Ti4WIn3 in P4/mmm by ML-DFT (r2SCAN) -> interband contribution to ε2 at 1.25 eV 29.9
orthorhombic Y₄GeC₂S in C222₁ by ML-DFT (r2SCAN) -> intensity reflection coefficient at 550 nm 38.4 %
monoclinic RhPd₃B₂ in C2/m by ML-DFT (r2SCAN) -> volume-specific absorption cross-section σ_abs/V of a small sphere in H₂O (400–700 nm) 18.3 μm²/μm³
trigonal Ca₁₀(AsO₄)₆Sr in P3̄ by ML-DFT (r2SCAN) -> phonon free energy at 1000 K -239 meV/atom